These calculated values have been blurred a little, so none is exact

formula	symmetry	system	method	binding energy (positive if they attract) (v_O(0) + H_i(-1) → v_O–H_i(-1)) [eV]
o-HfO2	Pca21	H(i)-V(O) complex	approximate DFT-HSE06	0.31